Estimates, from a fitted model

Columns: ML-estimated band gap [electron-volts]; ML-estimated room-temperature thermal conductivity [W/(m K)]; ML-estimated high-frequency relative permittivity; ML-estimated Debye temperature [kelvins]; ML-estimated polycrystalline shear modulus [GPa]
Ga0.8Al0.2CoO3 (Pna21): 2.08 5.1 4.91 586 93
TlHg4P2.9Cl3.1: 1.93 0.68 7.2 146 13.5
SrTl2Se0.4O3.6 (Cmcm): 2.50 0.8 4.36 204 19.0
Bi2Se2.28S0.72: 0.44 0.9 19.1 181 20.3
ZnIn2Se3S: 2.09 2.5 6.3 215 19.9
Ge0.27Sn0.73S: 1.28 0.9 12.1 229 20.1
ZnH2: 4.64 5.0 4.06 326 15.6
ScGaTe3: 0.68 1.4 9.4 191 16.8
Rb2Se4Zn3: 3.04 1.1 4.76 200 15.3
LiTaNd2O6: 4.58 2.2 4.31 391 62
AgAuO2: 1.52 4.2 7.6 194 21.2
Er2ZnSe4: 1.89 2.0 6.1 223 25.5
Pd0.08Zn0.92FeAlO4: 2.22 6.8 3.99 623 78
Li4Ni0.97Cr0.03TeO6: 3.20 2.9 3.37 558 61
CdSnN2 (cadmium tin nitride): 0.89 29 6.9 363 55
Rb3CsSe2O8: 5.23 1.0 2.48 214 12.0